Rough figures, taken from calculations and perturbed at random

C (Fd-3m), C vacancy | approximate hybrid DFT (HSE06) | (+1/0) CTL below the CBM: 4.19 eV
ordered Hf0.5Zr0.5O2 (Pc, No. 7), Ta–H defect pair (Ta_Hf–H_i), an ordered alloy | approximate hybrid DFT (HSE06) (remark: some electrons of Ta_Hf–H_i(-5) may be the host's own; Ta_Hf–H_i(-5) may not be converged; some electrons of Ta_Hf–H_i(-6) may be the host's own; Ta_Hf–H_i(-6) may not be converged; the host may rearrange around Ta_Hf–H_i(-6)) | (-5/-6) CTL above the VBM: 5.52 eV
2H-tungsten diselenide (P63/mmc, No. 194), O–vacancy defect pair (O_Se–V_W) | approximate hybrid DFT (HSE06) | (-1/-2) CTL above the VBM: 0.88 eV
α-quartz SiO2 (P3221), Sn on Si's site next to interstitial Cu | approximate hybrid DFT (HSE06) (remark: the host may rearrange around Sn_Si–Cu_i(-1); the host may rearrange around Cu_i(-1)) | pairing energy (isolated defects minus complex) for Fermi energy at the conduction band edge: 1.42 eV
beta-Si3N4 (P63/m), Mg on Si's site next to Si on N's site | approximate hybrid DFT (HSE06) | (+3/+1) CTL above the VBM: 2.19 eV
cadmium telluride, Ga–Ga defect pair (Ga_Cd–Ga_Cd) | approximate hybrid DFT (HSE06) | pairing energy (isolated defects minus complex) for Fermi energy at the valence band edge: -0.25 eV
rutile tin dioxide (P42/mnm, No. 136), N–Nb defect pair (N_O–Nb_Sn) | approximate hybrid DFT (HSE06) | pairing energy (isolated defects minus complex) for neutral defects: 1.28 eV
monoclinic gallium oxide, N–vacancy defect pair (N_O–V_Ga) | approximate hybrid DFT (HSE06) (remark: N_O–v_Ga(+1) can rearrange into a lower defect; N_O–v_Ga can rearrange into a lower defect; v_Ga(+1) can rearrange into a lower defect; the host may rearrange around v_Ga(+1); v_Ga can rearrange into a lower defect) | pairing energy (isolated defects minus complex) for N_O^{×} + V_Ga^{•} -> (N_O–V_Ga)^{•}: 4.37 eV